Machine-learning estimates, not calculations

Q: What does estimated HSE06 hybrid DFT give for a hafnium antisite on the oxygen site neighboring tin incorporated on the hafnium sublattice in HfO2 (Pca2_1) (remark: shallow levels aren't counted)?
A: The (2-/3-) thermodynamic transition level above the valence band edge is 5.42 eV.

Q: What does ML-predicted HSE06 hybrid DFT give for iron incorporated on the carbon sublattice neighboring oxygen in an interstitial position in 4H-SiC (P6_3mc) (remark: shallow levels aren't counted)?
A: The (0/-) thermodynamic transition level above the valence band edge is 2.3 eV.